Compound  Space group  Method  Conduction-electron spin splitting [meV]
KLiMoO2F4  P2_1  ML-r²SCAN + SOC  2.1
Sr10ScTi8TaSi10O50  P-1  ML-r²SCAN + SOC  0.0
SbZrBr3F6  C2/c  ML-r²SCAN + SOC  0.0
Rb2C(N3)4  P2_1/c  ML-r²SCAN + SOC  0.0
CsAgThCl6  P-31c  ML-r²SCAN + SOC  0.0
K2NaTl3Cl6  C2/m  ML-r²SCAN + SOC  0.0
BaCa3Se4  P4/mmm  ML-r²SCAN + SOC  0.0
Sc(SH)S  P21/m  ML-r²SCAN + SOC  0.0